Output of a DFT surrogate for real and hypothetical materials (not simulated directly)

ML-r2SCAN predicts that Cs2GeTeO6 (space group R3, rhombohedral) has an energy of the next conduction band above the lowest one of 2.52 eV.